Estimates for ideal, clean interfaces

ML-predicted r2SCAN+rVV10 run on InAs(110) grown on Mg₃P₂(110) finished: separation work = 1.5 J/m²